{"compound": "Zn2BiSb3", "space_group": "R-3", "method": "ML-DFT (r2SCAN)", "energy of formation [eV per atom]": 0.03}
{"compound": "MgBiO2Cl", "space_group": "Cmcm", "method": "ML-DFT (r2SCAN)", "energy of formation [eV per atom]": -2.00}